# Learned estimates of DFT results for known or invented materials

With ML-r²SCAN+rVV10 with HSE06 band edges, we obtain for 1L arsenene supported on Ti (10-11) (remark: this method failed a lab check) an electron barrier of 1.26 eV.

Calculations on hexagonal ZnLu4CaO8 (space group #186) with ML-r2SCAN meta-GGA yield an electronic permittivity of 3.79.